Machine-learning estimates, not calculations

h-BN (space group P63/mmc), Be on B's site next to Cl on N's site
functional: ML-HSE
Eb (neutral pair from neutral constituents, energy released on pairing): 5.29 eV

C-type scandium oxide, Si–Ge defect pair (SiSc–GeSc)
functional: surrogate HSE
Eb (EF at the CBM, energy released on pairing): 0.33 eV